Learned estimates of DFT results for real and hypothetical materials.

Crystal	Symmetry	Functional	Result
Rh$_{6}$Y$_{5}$Sc	Cmmm	ML-r2SCAN	plasma frequency 4.4 eV
Sm$_{2}$YTe$_{4}$	Cmcm	ML-r²SCAN+rVV10	plasma frequency 2.2 eV
La2AgSi	P4/mmm	ML-r²SCAN+rVV10	plasma frequency 3.3 eV
Al$_{11}$La$_{3}$	Immm	ML-r2SCAN	plasma frequency 3.5 eV
ordered Si$_{0.625}$Sn$_{0.125}$Ge$_{0.25}$	P2$_{1}$/m	ML-r2SCAN	plasma frequency 1.2 eV
Al$_{2}$Ga$_{5}$La$_{5}$	C2/m	ML-r2SCAN	plasma frequency 2.2 eV
AgNi$_{8}$V$_{4}$Al$_{2}$Zr$_{3}$	Pm	ML-r2SCAN	plasma frequency 1.7 eV
Sn$_{4}$Au$_{3}$IrCa$_{2}$	P$\bar{4}$m2	ML-r2SCAN	plasma frequency 4.7 eV
Hf42Sc8Ag2Pd8Ru7	P63mc	ML-r2SCAN	plasma frequency 1.4 eV
RhCo$_{3}$Te$_{12}$	R$\bar{3}$	ML-r2SCAN	plasma frequency 2.2 eV
ZnBa$_{6}$Ge$_{5}$	Cmmm	ML-r2SCAN	plasma frequency 2.0 eV
Hf$_{2}$LaN$_{3}$	P$\bar{3}$m1	ML-r2SCAN	plasma energy in r2SCAN 5.5 eV
BiPd$_{2}$Ca$_{5}$	I4/mcm	ML-r2SCAN	plasma frequency 2.2 eV
La2Rh4GaGe3	P-4m2	ML-r2SCAN	plasma frequency 3.8 eV
ZnPtRh	Pm	ML-r2SCAN	plasma frequency 5.2 eV
Ru$_{3}$NbLa$_{2}$	Cmmm	ML-r2SCAN	plasma frequency 4.2 eV
BaPdMg2Sn	I4mm	ML-r2SCAN	plasma frequency 4.0 eV
ZnPd$_{6}$V$_{2}$	C2/m	ML-r2SCAN	plasma frequency 2.4 eV
Al$_{2}$MoTi$_{5}$	I4/mmm	ML-r2SCAN	plasma frequency 2.5 eV
Pd$_{6}$Ca$_{2}$C	C2/m	ML-r2SCAN	plasma frequency 3.2 eV
InAuCa$_{2}$	P2$_{1}$/m	ML-r2SCAN	plasma frequency 3.7 eV
Ni$_{6}$TiSc$_{5}$	Immm	ML-r2SCAN	plasma frequency 5.1 eV
Ti$_{3}$ZrHf$_{8}$N$_{8}$	P$\bar{4}$m2	ML-r2SCAN	plasma energy in r2SCAN 3.6 eV
PtPdRb$_{2}$	P2$_{1}$/m	ML-r2SCAN	plasma frequency 1.6 eV